## amorphous S88Y12 oxynitride with 9% N
ML-r2SCAN results
remark: a learned potential made the glass
estimated band gap Eg including band-tail states: 3.73 eV